These calculated values have been blurred a little, so none is exact

Formula & Space group & System & Method & Result \\
\hline
alpha-aluminum oxide & R3̄c & C–Si defect pair (CAl–SiAl) & approximate HSE06 hybrid DFT & binding energy of the complex (neutral defects, > 0 is attractive) 3.67 eV \\
monoclinic hafnia & P2₁/c & N–Nb defect pair (NO–NbHf) & approximate HSE06 hybrid DFT & trap depth Ec − Et (2-/-) 0.78 eV \\
monoclinic zirconium dioxide & - & Ga–Ti defect pair (GaZr–TiZr) & approximate HSE06 hybrid DFT & binding energy of the complex (Ga_Zr (q = -1) + Ti_Zr (q = 0) → (Ga_Zr-Ti_Zr) (q = -1), > 0 is attractive) 0.37 eV \\